A fitted model's guesses for known or invented materials

CsAgHgSe2 (space group I-4m2, No. 119); ML-r²SCAN+rVV10; hole mass 0.70 m_e
C4H16CaI2N8O4 (space group P21/c); ML-r²SCAN+rVV10; hole mass 5.3 m_e
Li2BO2F (space group Cmcm, No. 63); ML-r²SCAN; hole mass 2.84 m_e
TaON (space group P21/c); ML-r²SCAN; hole mass 1.45 m_e
Sr8CaMgTe10 (space group R-3m, No. 166); ML-r²SCAN+rVV10; hole mass 0.73 m_e
LiBa4Ru3O12 (space group P63mc, No. 186); ML-r²SCAN; hole mass 10.0 m_e
GdOAt (space group Pmmn, No. 59); ML-r²SCAN+rVV10; hole mass 0.83 m_e
Rb8Ba3Sn3Br20 (space group P21/c, No. 14); ML-r²SCAN+rVV10; hole mass 5.8 m_e
Cs5BiHfO3 (space group Cmc21, No. 36); ML-r²SCAN+rVV10; hole mass 1.84 m_e
Na5Li3TiGeS8 (space group P1, No. 1); ML-r²SCAN; hole mass 3.5 m_e
CdSn2Cl6 (space group C2/m); ML-r²SCAN+rVV10; hole mass 1.69 m_e
YMgBe25Cu3Te29 (space group Pnnm, No. 58); ML-r²SCAN; hole mass 0.60 m_e
C9H7ClTa2O2 (space group P-1, No. 2); ML-r²SCAN+rVV10; hole mass 9.5 m_e
CeYO2Te (space group I4mm, No. 107); ML-r²SCAN+rVV10; hole mass 19.3 m_e
K3Tl2Br5 (space group C2, No. 5); ML-r²SCAN+rVV10; hole mass 2.19 m_e
Li2P3PuO6 (space group C2/m, No. 12); ML-r²SCAN; hole mass 8.0 m_e
CaMgSnP2S (space group Cmc21, No. 36); ML-r²SCAN+rVV10; hole mass 0.80 m_e
LaZr3F15 (space group R3m, No. 160); ML-r²SCAN; hole mass 20.7 m_e
K3BiPa2O9 (space group P-3m1); ML-r²SCAN; hole mass 1.75 m_e
MgV2O6 (space group C2/m, No. 12); ML-r²SCAN+rVV10; hole mass 3.12 m_e
CdSi2Ag4HgSe8 (space group P21/m, No. 11); ML-r²SCAN+rVV10; hole mass 1.05 m_e
NLi4V3O8 (space group I-42m, No. 121); ML-r²SCAN+rVV10; hole mass 9.0 m_e
Cs2HgS2 (space group C2/m); ML-r²SCAN+rVV10; hole mass 2.97 m_e
CaSiN2 (space group Pna21, No. 33), carriers: holes; ML-HSE06 with spin-orbit coupling where it matters, averaged at 300 K; mean hole mass in HSE06 1.55 mₑ
NpPaHO4F (space group P-1); ML-r²SCAN; hole mass 19.7 m_e
Cs2Hg3Br8 (space group Cm); ML-r²SCAN+rVV10; hole mass 2.91 m_e
K2Mg2SeO6 (space group C2/m, No. 12); ML-r²SCAN; hole mass 4.1 m_e
CdP2Se6 (space group C2/m); ML-r²SCAN+rVV10; hole mass 1.00 m_e
GeSbAsO6 (space group P3, No. 143); ML-r²SCAN; hole mass 1.17 m_e
AgScTe2 (space group P-3m1, No. 164); ML-r²SCAN+rVV10; hole mass 0.270 m_e
Rb2PdF4 (space group P4/mmm); ML-r²SCAN; hole mass 10.4 m_e
LaGeRhF10 (space group Pmmm); ML-r²SCAN; hole mass 19.4 m_e